Estimated by a model fitted to DFT

estimated HSE06 run on 4H-SiC, Bi on C's site next to Cl on Si's site finished: binding energy (positive if they attract) (Bi_C(+1) + Cl_Si(+1) → Bi_C–Cl_Si(+2)) = 1.2 eV
ML-predicted HSE06 run on wurtzite AlN, Ba substituting for Al next to La in place of one Al atom finished: complex binding energy for total charge +2 = 0.28 eV
ML-estimated HSE06 run on bixbyite In2O3, extra F atom between lattice sites immediately neighbouring Ca on the In sublattice finished: binding energy (positive if they attract) (Ca_In(0) + F_i(0) → Ca_In–F_i(0)) = 0.84 eV
estimated HSE06 run on HfO2 (space group Pca21), F at a site normally held by O next to one Ni atom in an interstitial position finished: E_B (neutral) = 0.8 eV
ML-HSE06 run on hafnon (HfSiO4), Re-on-Si substitution and the Na_Hf substitutional defect side by side finished: binding energy with the Fermi level at mid-gap = 1.54 eV
ML-estimated HSE06 run on β-Si3N4, complex of the N vacancy and a Si vacancy finished: fixed-charge binding energy for v_N(-1) + v_Si(-2) → v_N–v_Si(-3) = 4.66 eV
estimated HSE06 run on rutile GeO2 (space group P42/mnm), complex of Be at a Ge site and a H interstitial finished: binding energy for Be_Ge(-1) + H_i(+1) → Be_Ge–H_i(0) = 1.21 eV
estimated HSE06 run on diamond cubic Si (space group Fd-3m), Na interstitial beside Se on the Si site finished: energy lowering upon pairing, Se_Si(0) + Na_i(+1) → Se_Si–Na_i(+1) = 0.48 eV
ML-estimated HSE06 run on wurtzite ZnO, substitutional Li on the Zn site paired with Be occupying one Zn site at nearest-neighbour distance finished: fixed-charge binding energy (q = 0) = 0.52 eV
ML-estimated HSE06 run on zinc-blende CdTe, F on Te's site next to Si on Cd's site finished: binding energy (positive if they attract) (between neutral defects) = 1.14 eV
ML-predicted HSE06 run on β-Ga2O3, Si on the Ga site next to interstitial F finished: binding energy (positive if they attract) (between neutral defects) = 3.21 eV
ML-HSE06 run on bulk 2H-WS2, Hf at a W site next to a Na_i interstitial finished: binding energy (positive if they attract) (Hf_W(-2) + Na_i(+1) → Hf_W–Na_i(-1)) = 0.96 eV